Surrogate-model predictions

With surrogate r²SCAN+rVV10, we obtain for a Ti(0001) coating on Nb-ended 211 MAX-structured Nb₂AlC(0001) (remark: this method has passed no lab check, and failed one on pairs that react) a work of separation W_sep of 4.88 J/m^2.
With surrogate r²SCAN+rVV10, we obtain for a hexagonal VP(101̄0)/phase III KNO₃(112̄0) stack (remark: this method failed a lab check: work of separation) a work of separation W_sep of 0.55 J/m^2.
Calculations on a rhombohedral Ga₂O₃(011̄2)/rhombohedral RhF₃(011̄2) stack with surrogate r²SCAN+rVV10 yield a work of separation W_sep of 1.75 J/m^2.
With surrogate r²SCAN+rVV10, we obtain for an orthorhombic Pd₂B(010)/monoclinic Zn₂V₂O₇(110) stack (remark: this method failed a lab check: work of separation) a work of separation W_sep of 0.92 J/m^2.
With surrogate r²SCAN+rVV10, we obtain for a marcasite-type NiSb₂(010)/hexagonal AlN(112̄0) stack (remark: this method failed a lab check: work of separation) a work of separation W_sep of 1.12 J/m^2.
With surrogate r²SCAN+rVV10, we obtain for a rhombohedral RbTmO₂(101̄1)/rhombohedral RbDyO₂(101̄1) stack a work of separation W_sep of 1.06 J/m^2.
With surrogate r²SCAN+rVV10, we obtain for a cubic ZnSe(110)/chalcopyrite MgGeAs₂(100) stack a work of separation W_sep of 0.37 J/m^2.
With surrogate r²SCAN+rVV10, we obtain for a hexagonal Ti(0001)/tetragonal Nb₃Si₂(111) stack a work of separation W_sep of 4.37 J/m^2.